| compound | symmetry | case | functional | remark | formation energy with Fermi level in mid gap [eV] |
|---|---|---|---|---|---|
| magnesium beryllium tin arsenide (MgBeSn2As4) | No. 82 | vanadium incorporated on the tin sublattice, in the growth that favours it most | ML-r2SCAN+rVV10 with HSE06 band edges | further charges may be stable | 1.49 |
| Cu2MgPbSe4 | I-4 | Se vacancy, in the growth that favours it most | ML-r2SCAN with HSE06 band edges | further charges may be stable | 1.25 |